Surrogate-model predictions (not calculations)

Formula & Symmetry & Case & Functional & Remark & Result \\
\hline
BaCaSn & P4/nmm & at T = 300 K & ML-r2SCAN meta-GGA & - & phonon thermal conductivity of the isotopically pure crystal 1.97 W m⁻¹ K⁻¹ \\
CeMg$_3$P$_3$ & P6$_3$/mmc & - & ML-HSE06 hybrid DFT & - & predicted band gap 1.35 eV \\
RbVAs$_2$O$_7$ & P-1 & - & ML-r2SCAN+U & - & m$_h$* 15.4 m₀ \\
hexagonal SrCuAs(10-10) grown on orthorhombic MgTi$_2$O$_5$(001), lattice match 3 & - & - & ML-r2SCAN+rVV10 & this method failed a lab check & ideal work of separation (W$_{sep}$) 0.85 J/m^2 \\
C2H4B2O2 & C2/c & - & ML-r2SCAN+rVV10 & - & average electron effective mass 2.41 m₀ \\
MgZn$_2$Te$_2$S & Imm2 & - & ML-HSE06 hybrid DFT & - & predicted band gap 2.60 eV \\
MnFe$_3$Co$_4$ & P3$_1$ & Co and Mn on each other's sites, charge: 0 & ML-r2SCAN meta-GGA & - & formation energy of a close antisite pair -0.06 eV \\
Na$_2$BiSbO$_6$ & P2$_1$/c & missing O atom (VO), optimal growth conditions for forming the defect & ML-r2SCAN with HSE06 band edges & further charges may be stable & formation energy (E$_F$ = E$_g$/2) 0.26 eV \\